Rough figures, taken from calculations and perturbed at random

| Formula | Symmetry | System | Method | Remark | Result |
|---|---|---|---|---|---|
| 4H-SiC | - | Ge substitutional on Si neighboring a vanadium substitutional on Si | approximate DFT-HSE06 | - | (1+/0) thermodynamic transition level below the conduction band edge 1.87 eV |
| monoclinic InGaZnO₄ | P2/m, No. 10 | Mg substitutional on Zn neighboring a W substitutional on In, an ordered alloy | approximate DFT-HSE06 | - | E_bind (EF at the CBM, positive = bound) -0.32 eV |
| 3C-GaP | - | N substitutional on P neighboring a P monovacancy | approximate DFT-HSE06 | N_P–v_P can rearrange into a lower defect; v_P can rearrange into a lower defect | E_bind (N_P[0] + V_P[3+] -> (N_P–V_P)[3+], positive = bound) 0.53 eV |
| alpha-Al₂O₃ | - | Ga substitutional on Al neighboring a Ti substitutional on Al | approximate DFT-HSE06 | - | E_bind (Ga_Al[0] + Ti_Al[1+] -> (Ga_Al–Ti_Al)[1+], positive = bound) -0.18 eV |
| monoclinic HfO₂ | P2₁/c, No. 14 | Si substitutional on Hf neighboring a W substitutional on Hf | approximate DFT-HSE06 | - | (3+/2+) thermodynamic transition level above the valence band edge -0.13 eV |
| hexagonal La₂O₃ | P-3m1, No. 164 | Si substitutional on La neighboring a Sr substitutional on La | approximate DFT-HSE06 | - | E_bind (Si_La[1+] + Sr_La[1-] -> (Si_La–Sr_La)[0], positive = bound) 0.3 eV |
| zincblende SiGe | - | Sn substitutional on Ge neighboring a Si monovacancy, an ordered alloy | approximate DFT-HSE06 | Sn_Ge(0) can rearrange into a lower defect | E_bind (Sn_Ge[0] + V_Si[0] -> (Sn_Ge–V_Si)[0], positive = bound) 0.68 eV |
| alpha-Ge | - | Sb on a lattice site neighboring Sn on a lattice site | approximate DFT-HSE06 | - | E_bind (neutral defects, positive = bound) 0 eV |
| cubic Sc₂O₃ | Ia-3, No. 206 | Mg substitutional on Sc neighboring a N substitutional on O | approximate DFT-HSE06 | Mg_Sc–N_O(+4) can rearrange into a lower defect; the host may rearrange around Mg_Sc–N_O(+4) | (4+/3+) thermodynamic transition level above the valence band edge 1.14 eV |
| c-BN | - | C substitutional on N neighboring a N monovacancy | approximate DFT-HSE06 | C_N–v_N can rearrange into a lower defect; v_N can rearrange into a lower defect | E_bind (C_N[1-] + V_N[1+] -> (C_N–V_N)[0], positive = bound) 1.14 eV |
| alpha-SnO | - | oxygen divacancy | approximate DFT-HSE06 | - | E_bind (V_O[0] + V_O[0] -> (V_O–V_O)[0], positive = bound) 0.63 eV |
| wurtzite GaN | P6₃mc, No. 186 | S substitutional on N neighboring a Sc substitutional on Ga | approximate DFT-HSE06 | - | E_bind (neutral defects, positive = bound) 0.45 eV |